Machine-learning estimates, not calculations

Crystal	Space group	System	Method	Result
ceria (ceric oxide)	-	substitutional carbon impurity at the oxygen site adjacent to a substitutional tungsten impurity at the cerium site	estimated HSE06	binding energy (positive if they attract) (C_O(0) + W_Ce(+2) → C_O–W_Ce(+2)) 1.7 eV
corundum (aluminum(III) oxide)	-	substitutional silicon impurity at the aluminum site adjacent to a substitutional tantalum impurity at the aluminum site	ML-HSE06	binding energy (positive if they attract) (Fermi level at the valence band's top) -0.71 eV
3C-carborundum	-	substitutional boron impurity at the silicon site adjacent to interstitial lithium	ML-HSE06	binding energy (positive if they attract) (between neutral defects) 2.86 eV
cuprite red copper oxide	-	substitutional silicon impurity at the copper site adjacent to a substitutional zinc impurity at the copper site	ML-estimated HSE06	binding energy (positive if they attract) (Fermi level at the valence band's top) -0.27 eV
2H-tungsten(IV) sulfide	P6₃/mmc, no. 194	substitutional niobium impurity at the tungsten site adjacent to a substitutional niobium impurity at the tungsten site	ML-estimated HSE06	binding energy (positive if they attract) (between neutral defects) -0.63 eV
hexagonal La2O3	P-3m1	C on O's site next to W on La's site	ML-estimated HSE06	binding energy (positive if they attract) (C_O(+1) + W_La(+1) → C_O–W_La(+2)) 2.22 eV
gallium monophosphide (GaP)	-	substitutional calcium impurity at the gallium site adjacent to interstitial fluorine	ML-predicted HSE06	binding energy (positive if they attract) (between neutral defects) 1.43 eV
beta-gallium sesquioxide	-	substitutional carbon impurity at the gallium site adjacent to a substitutional yttrium impurity at the gallium site	ML-HSE06	binding energy (positive if they attract) (Fermi level at mid-gap) 0.47 eV
tetragonal strontium titanium trioxide	-	interstitial hydrogen adjacent to interstitial nitrogen	ML-estimated HSE06	binding energy (positive if they attract) (H_i(+1) + N_i(0) → H_i–N_i(+1)) 0.14 eV
ordered Hf₀.₅Zr₀.₅O₂	Pc, no. 7	substitutional carbon impurity at the zirconium site adjacent to a substitutional nitrogen impurity at the oxygen site, ordered arrangement of the alloy atoms	ML-HSE06	binding energy (positive if they attract) (C_Zr(0) + N_O(+4) → C_Zr–N_O(+4)) 3.43 eV
aluminium nitride (AlN)	-	interstitial hydrogen adjacent to interstitial vanadium	surrogate HSE06	binding energy (positive if they attract) (H_i(+1) + vanadium_i(+3) → H_i–vanadium_i(+4)) -1.29 eV
molybdenite (moly disulfide)	P6₃/mmc, no. 194	substitutional arsenic impurity at the molybdenum site adjacent to a substitutional fluorine impurity at the sulfur site	ML-predicted HSE06	binding energy (positive if they attract) (As_Mo(-1) + F_S(0) → As_Mo–F_S(-1)) 0.54 eV